Rough figures, taken from calculations and perturbed at random

baddeleyite-type HfO2, complex formed by carbon substituting for oxygen and strontium substituting for hafnium | approximate hybrid DFT (HSE06) (remark: C_O–Sr_Hf(+4) may not be converged; the host may rearrange around C_O(+6); C_O(+6) may not be converged; the host may rearrange around Sr_Hf(+2)) | Eb (energy released on pairing) for Fermi level at the host's own trapped hole's level: 0.2 eV